CoAl/ZnSe(110)
functional: ML-r2SCAN
interface energy: 1.32 J/m²

Al3K2Nb3P3Pt7 (space group Pmc2_1)
functional: ML-r2SCAN
predicted band gap: 0.00 eV

interface of ZnO with AlxGa1−xN (x = 0.0625) on a (10−10) ZnO substrate
functional: ML-HSE06 with spin–orbit coupling
remark: this method failed a lab check
electron barrier from the first layer into the second: 0.35 eV

B4Ir3Mo2Y3 (space group Pmm2), (103) surface
functional: ML-r2SCAN
surface energy: 2.17 J/m2